Estimates for ideal, clean interfaces

ML-predicted r²SCAN+rVV10 gives cotunnite-type BaH2(100) grown on cubic AlAs(100) a work of separation of 1.52 J/m².
ML-predicted r²SCAN+rVV10 predicts that cubic ThN(111) grown on ζ-Fe2N-type W2C(101) has a work of separation of 3.91 J/m².
ML-predicted r²SCAN+rVV10 gives I41/amd Mo2N(001) on P63/mmc Mg(10-10) a work of separation of 2.58 J/m².
ML-predicted r²SCAN+rVV10 predicts that high-temperature hexagonal BaAl2O4(0001) grown on rhombohedral ZnTiO3(0001) has a work of separation of 2.42 J/m².
ML-predicted r²SCAN+rVV10 gives hexagonal MoC(11-20) grown on α-GaF3(0001) (remark: this method failed a lab check: work of separation) a work of separation of 2.27 J/m².
ML-predicted r²SCAN+rVV10 predicts that half-Heusler YPtSb(100) grown on tetragonal InGaSb2(100) [zincblende (110)] has a work of separation of 1.15 J/m².
ML-predicted r²SCAN+rVV10 gives C2/m TaAs2(20-1) on P21/c HfO2(10-1) (remark: this method failed a lab check: work of separation) a work of separation of 1.28 J/m².
ML-predicted r²SCAN+rVV10 gives CuAu(101) on ZrSi2(001) (C49 structure) (remark: this method has passed no lab check, and failed one on pairs that react) a work of separation of 2.59 J/m².
ML-predicted r²SCAN+rVV10 predicts that tetragonal MoO2(100) grown on brownmillerite Ca2Al2O5(010) (remark: this method failed a lab check: work of separation) has a work of separation of 1.69 J/m².
ML-predicted r²SCAN+rVV10 gives Os(0001) on a NbSi2(0001) (C40 type) substrate (remark: this method has passed no lab check, and failed one on pairs that react) a work of separation of 4.68 J/m².
ML-predicted r²SCAN+rVV10 predicts that inverse perovskite Ti3InN(111) grown on orthorhombic Ru5Si3(010) has a work of separation of 4.6 J/m².
ML-predicted r²SCAN+rVV10 gives hexagonal NbSe2(0001) grown on cubic LaTe(100) a work of separation of 1.56 J/m².